(100) CoNpO$_{6}$Sr$_{2}$ surface in No. 14 by an ML model of the study of adsorption in HSE06+D4 (starting from r2SCAN's structures) => E$_{ads}$(O) from HSE06+D4 2.36 eV
(110) CoMnRh$_{2}$ surface in No. 123 by ML-RPBE => DFT-RPBE adsorption energy E$_{ads}$ of N -0.44 eV
(010) Ag$_{2}$BaO$_{4}$Si surface in No. 42 by an ML model of the study of adsorption in HSE06+D4 (starting from r2SCAN's structures) => CO adsorption energy (HSE06+D4) -0.85 eV
(110) ordered IrGa$_{0.5}$Al$_{0.5}$ surface in No. 225 by an ML model of the study of adsorption in HSE06 (starting from r2SCAN's structures) => ΔE_O* (HSE06) 0.44 eV
(001) B$_{3}$DyHf$_{2}$ surface in No. 71 by an ML model of the study of adsorption in HSE06 (starting from r2SCAN's structures) => CO adsorption energy (HSE06) -3.29 eV
(001) GeSnZr surface in No. 129 by ML-RPBE => DFT-RPBE adsorption energy E$_{ads}$ of H 0.14 eV
BaGa2ThO6 in P-1, (-111) surface by an ML model of the study of adsorption in HSE06+D4 (starting from r2SCAN's structures) => E$_{ads}$(F) from HSE06+D4 0.80 eV
(201) B$_{2}$CoFe$_{2}$ surface in No. 127 by ML-r²SCAN => r²SCAN ΔE$_{ads}$(F) -0.86 eV
BaGeTe2 in Cmcm, (101) surface by an ML model of the study of adsorption in HSE06 (starting from r2SCAN+rVV10's structures) => CO adsorption energy (HSE06) -0.23 eV
(100) K$_{3}$NaO$_{6}$Th$_{2}$ surface in No. 11 by ML-BEEF-vdW, on RPBE's structures => adsorption energy ΔE_H calculated with the BEEF-vdW functional 0.61 eV
(310) Ir$_{3}$PdSc$_{4}$ surface in No. 123 by ML-r²SCAN => ΔE$_{ads}$(OH) at the r²SCAN level -2.18 eV
(100) AsCdNa surface in No. 216 by ML-RPBE => DFT-RPBE adsorption energy E$_{ads}$ of H 0.60 eV
(111) CoNbS surface in No. 216 by ML-RPBE => adsorption energy of OH calculated with the RPBE functional -1.01 eV
(100) ordered Mg$_{0.75}$Cd$_{0.25}$ surface in No. 221 by an ML model of the study of adsorption in HSE06+D4 (starting from r2SCAN+rVV10's structures) => E$_{ads}$(O) from HSE06+D4 -2.08 eV
(101) B$_{12}$CaSc surface in No. 123 by ML-r²SCAN => r²SCAN ΔE$_{ads}$(H) -0.94 eV
(11$\bar{2}$0) Ge$_{2}$V surface in No. 180 by ML-RPBE => adsorption energy of CO calculated with the RPBE functional -1.35 eV
(10$\bar{1}$0) HfTe$_{2}$ surface in No. 164 by ML-RPBE => adsorption energy of OH calculated with the RPBE functional -0.37 eV
(021) IrPdTa surface in No. 63 by ML-RPBE => adsorption energy of CO calculated with the RPBE functional -1.54 eV
(010) Ca$_{2}$IrLa surface in No. 63 by an ML model of the study of adsorption in HSE06+D4 (starting from r2SCAN's structures) => CO adsorption energy (HSE06+D4) -1.99 eV
(101) BCo$_{2}$Te surface in No. 31 by an ML model of the study of adsorption in HSE06+D4 (starting from r2SCAN+rVV10's structures) => E$_{ads}$(H) from HSE06+D4 -0.59 eV
(001) B$_{2}$NiRuY surface in No. 119 by an ML model of the study of adsorption in HSE06+D4 (starting from r2SCAN's structures) => H$_{2}$O adsorption energy (HSE06+D4) -1.08 eV
(10$\bar{1}$7) N$_{2}$Pt$_{2}$W$_{3}$ surface in No. 166 by ML-RPBE => adsorption energy of CO calculated with the RPBE functional -1.59 eV
(01$\bar{1}$2) GeMg$_{2}$Zn$_{3}$ surface in No. 166 by ML-RPBE => DFT-RPBE adsorption energy E$_{ads}$ of N 0.22 eV
(100) B$_{2}$CSc surface in No. 135 by ML-RPBE => DFT-RPBE adsorption energy E$_{ads}$ of N -1.55 eV